Learned estimates of DFT results (not calculations)

Within ML-r2SCAN+rVV10, a neutral mercury vacancy (VHg) in ordered Hg$_{0.5}$Zn$_{0.5}$Se in No. 8 (mercury chemical potential at its upper limit) is found to have an E$_{f}$ of 1.76 eV.

A neutral oxygen vacancy (VO) in LaSnNbO$_{6}$ in No. 33 (oxygen chemical potential at its upper limit) was studied in ML-HSE06, where its E$_{f}$ equals 4.33 eV.

A neutral S vacancy in FrSnS3 in P-1 (S-rich) was studied in ML-r2SCAN+rVV10, where its E$_{f}$ equals 0.79 eV.

A neutral nitrogen vacancy (VN) in Li$_{7}$GaHf$_{2}$N$_{6}$ in No. 162 (nitrogen chemical potential at its upper limit) was studied in ML-r²SCAN, where its E$_{f}$ equals 4.01 eV.

Within ML-r²SCAN, a neutral O vacancy in Ce2Pu7O12 in P-3m1 (O-rich) is found to have an E$_{f}$ of 6.24 eV.

A neutral nickel vacancy (VNi) in Cu$_{3}$NiGe$_{3}$O$_{8}$ in No. 12 (nickel chemical potential at its upper limit) was studied in ML-r²SCAN, where its E$_{f}$ equals 1.55 eV.

Within ML-r²SCAN, a neutral calcium vacancy (VCa) in Ca$_{2}$CuF$_{6}$ in No. 64 (calcium chemical potential at its upper limit) is found to have an E$_{f}$ of 12.48 eV.

Within ML-r²SCAN, a neutral silver vacancy (VAg) in Ag$_{2}$Si in No. 225 (silver chemical potential at its upper limit) is found to have an E$_{f}$ of 0.54 eV.

Within ML-r2SCAN+U, a neutral oxygen vacancy (VO) in In$_{2}$MnSnO$_{6}$ in No. 14 (oxygen chemical potential at its upper limit) is found to have an E$_{f}$ of 4.01 eV.

A neutral oxygen vacancy (VO) in bismuth oxide fluoride in No. 14 (oxygen chemical potential at its upper limit) was studied in ML-r²SCAN, where its E$_{f}$ equals 3.93 eV.

Within ML-r2SCAN+rVV10, a neutral sulfur vacancy (VS) in Cu$_{2}$HgSiS$_{4}$ in No. 31 (sulfur chemical potential at its upper limit) is found to have an E$_{f}$ of 2.03 eV.

A neutral N vacancy in ZrCu3N4 in P-6m2 (N-rich) was studied in ML-r²SCAN, where its E$_{f}$ equals -0.37 eV.

A neutral silicon vacancy (VSi) in Ta$_{5}$InSi in No. 123 (silicon chemical potential at its upper limit) was studied in ML-r²SCAN, where its E$_{f}$ equals 3.50 eV.

Within ML-r²SCAN, a neutral thallium vacancy (VTl) in TlPbTiTaS$_{6}$ in No. 11 (thallium chemical potential at its upper limit) is found to have an E$_{f}$ of 1.47 eV.

A neutral Po vacancy in Ag2V8Po21 in C2/m (Po-rich) was studied in ML-r²SCAN, where its E$_{f}$ equals 0.91 eV.

A neutral phosphorus vacancy (VP) in CoGe$_{2}$P$_{3}$ in No. 44 (phosphorus chemical potential at its upper limit) was studied in ML-r²SCAN, where its E$_{f}$ equals 1.93 eV.

A neutral calcium vacancy (VCa) in Ca$_{2}$PdZn$_{2}$ in No. 71 (calcium chemical potential at its upper limit) was studied in ML-r²SCAN, where its E$_{f}$ equals 1.94 eV.

Within ML-r²SCAN, a neutral scandium-site vacancy in ScRhIrSi2 in #119 (at the Sc-rich extreme) is found to have an E$_{f}$ of 3.83 eV.

A neutral Au vacancy in SrAu2Sn3 in C2/m (Au-rich) was studied in ML-r²SCAN, where its E$_{f}$ equals 0.82 eV.

A neutral tellurium vacancy (VTe) in ScGaTe$_{3}$ in No. 62 (tellurium chemical potential at its upper limit) was studied in ML-r2SCAN+rVV10, where its E$_{f}$ equals 2.09 eV.

A neutral Zr vacancy in SiZr4 in I41/acd (Zr-rich) was studied in ML-r²SCAN, where its E$_{f}$ equals 2.30 eV.

Within ML-r²SCAN, a neutral oxygen vacancy (VO) in Sc$_{5}$O$_{4}$N$_{2}$ in No. 164 (oxygen chemical potential at its upper limit) is found to have an E$_{f}$ of 6.28 eV.

A neutral carbon vacancy (VC) in TiZr$_{4}$C$_{6}$ in No. 12 (carbon chemical potential at its upper limit) was studied in ML-r²SCAN, where its E$_{f}$ equals 0.10 eV.

Within ML-r2SCAN+rVV10, a neutral sulfur vacancy (VS) in Ni$_{5}$InS$_{2}$ in No. 11 (sulfur chemical potential at its upper limit) is found to have an E$_{f}$ of 2.69 eV.